ML-r2SCAN predicts that WPd4 [I4/m] has a bulk resistivity at room temperature of 27.3 μΩ cm.
ML-r2SCAN gives Zr$_{4}$GeMo$_{4}$Se [No. 174] a bulk resistivity at room temperature of 62 μΩ cm.
ML-r2SCAN predicts that DyScAl [No. 62] has a bulk resistivity at room temperature of 101 μΩ cm.
ML-r2SCAN predicts that Fe$_{3}$PdSi$_{4}$ [No. 6] has a bulk resistivity at room temperature of 44.8 μΩ cm.
ML-r2SCAN gives Y$_{6}$Al$_{3}$Ni$_{2}$Ru [No. 156] a bulk resistivity at room temperature of 99 μΩ cm.
ML-PBEsol+SOC gives TiIr$_{3}$ [No. 221] a bulk resistivity at room temperature of 13.7 μΩ cm.
ML-PBEsol gives Nb$_{6}$Si$_{2}$B$_{4}$Ru$_{3}$ [No. 139] a bulk resistivity at room temperature of 56 μΩ cm.
ML-r2SCAN predicts that Tb$_{4}$Sm$_{6}$Mg$_{5}$Ga$_{5}$ [No. 194] has a bulk resistivity at room temperature of 199 μΩ cm.